A fitted model's guesses for materials that may not exist

[ML-r²SCAN] Cu2InAlSe4 (space group I-4): electronic permittivity by r2SCAN = 8.5
[an ML model of a learned potential] non-crystalline La₂O₃-Al₂O₃-SiO₂ (molar ratio 44.1:25.4:30.5): density = 4.81 g/cm³
[ML-r²SCAN+rVV10, from the Fermi surface] Ca₂LaSe₃ (space group P-3m1, no. 164): mean plasma frequency = 2.86 eV
[ML-r²SCAN] ZnRh16Pt7 (space group Cm): estimated band gap = 0.00 eV
[ML-r²SCAN] Cs₂Zn₃Sn₂ (space group R-3m, no. 166), at 300 kelvin: isotopically pure lattice thermal conductivity = 0.69 W/(m K)
[ML-r²SCAN+U] Ca3O4(OH)2 (space group Pnma): estimated band gap = 3.66 eV
[ML-r²SCAN+rVV10] CoVTe2 (space group P3m1): estimated band gap = 0.00 eV
[ML-r²SCAN] SiGe(001) with an AuCu overlayer: interface energy = 0.64 J/m²